- amorphous Sn45Al32Sr23 oxide: ML-r2SCAN+rVV10 (remark: a learned potential made the glass) per-atom formation energy -2.50 eV/atom